compound, space group, theory, largest site-resolved magnetic moment [Bohr magnetons]
NiGe3O6, "P2_1/c, No. 14", ML-r²SCAN+U, 1.76